Surrogate-model predictions

I4122 CdAs2(110) on P3121 GeO2(10-10) by ML-predicted r2SCAN+rVV10 => separation work 1.1 J m-2
cubic PdAs<sub>2</sub>(100)/hexagonal AlB<sub>2</sub>(10-12) by ML-predicted r2SCAN+rVV10 => separation work 2.08 J m-2